ML-r²SCAN predicts that the Rh₂Si/O-terminated diamond(001) interface has an interface energy of -1.08 J/m².

ML-r²SCAN gives NbPtSi on SiGe(001) an interface energy of 1.14 J/m².

ML-r²SCAN predicts that the Ni₂In₃/InGaP₂(110) interface has an interface energy of 0.83 J/m².

ML-r²SCAN gives MoNi3 on CdS(10-10) an interface energy of 1.07 J/m².

ML-r²SCAN gives the nickel monoaluminide/Ga₂AsSb(001) interface an interface energy of 1.24 J/m².

ML-r²SCAN gives the Cr₃Ga/Ga₂AsSb(001) interface an interface energy of 1.59 J/m².

ML-r²SCAN gives PtGe2 on diamond(111) an interface energy of 3.51 J/m².

ML-r²SCAN predicts that the TaRu/zinc selenide (001) interface has an interface energy of 0.79 J/m².

ML-r²SCAN predicts that CaMg2 on 4H-SiC(0001) has an interface energy of 1.25 J/m².

ML-r²SCAN gives the TaNi₃/H-terminated diamond(110) interface an interface energy of 1.49 J/m².

ML-r²SCAN gives the TiCu/AlGaN₂(0001) interface an interface energy of -0.60 J/m².

ML-r²SCAN gives MoNi3 on Cd2SeTe(110) an interface energy of 1.19 J/m².

ML-r²SCAN predicts that the strontium monosilicide/β-Ga₂O₃(100) interface has an interface energy of -3.10 J/m².

ML-r²SCAN gives the Pd₂B/Cd₂SeTe(110) interface an interface energy of 0.60 J/m².

ML-r²SCAN predicts that the palladium/3C-SiC(110) interface has an interface energy of -0.20 J/m².

ML-r²SCAN gives TaB on InGaAs2(001) an interface energy of 1.89 J/m².

ML-r²SCAN predicts that the Ti₅Sn₃/zinc selenide (110) interface has an interface energy of 0.05 J/m².

ML-r²SCAN predicts that the nickel monoaluminide/silicon(110) interface, with F segregated at the interface has an interface energy of -0.04 J/m².

ML-r²SCAN gives the Nb₄N₅/silicon(001) interface an interface energy of 1.56 J/m².

ML-r²SCAN predicts that the vanadium diboride/β-Ga₂O₃(010) interface has an interface energy of 2.16 J/m².

ML-r²SCAN predicts that the TiPt₃/silicon(001) interface, with Ca segregated at the interface has an interface energy of -0.22 J/m².

ML-r²SCAN predicts that the AuCu₃/c-BN(001) interface has an interface energy of 4.84 J/m².

ML-r²SCAN predicts that the Er₂Pt/boron phosphide (001) interface has an interface energy of 0.14 J/m².

ML-r²SCAN predicts that the CuAl/4H-SiC(000-1) interface has an interface energy of 1.97 J/m².